A fitted model's guesses for real and hypothetical materials:

With ML-r2SCAN, we obtain for CsZnSb (Fdd2) (temperature: 300) a lattice contribution to the thermal conductivity at 300 K (directional average, single isotope per element, r2SCAN + BTE) of 0.79 W m⁻¹ K⁻¹.

With ML-r²SCAN+rVV10, we obtain for Ga2Ge3TeSe2 (P1) (temperature: 300) a lattice contribution to the thermal conductivity at 300 K (directional average, single isotope per element, r2SCAN + BTE) of 8.4 W m⁻¹ K⁻¹.

Calculations on CaSbPO6 (P-31c) (at 300 K) with ML-r2SCAN yield an isotopically pure lattice thermal conductivity of 12.0 W m⁻¹ K⁻¹.

With ML-r²SCAN+U, we obtain for MnFe7Ge3F23 (P21) (at 300 K) an isotopically pure lattice thermal conductivity of 1.28 W m⁻¹ K⁻¹.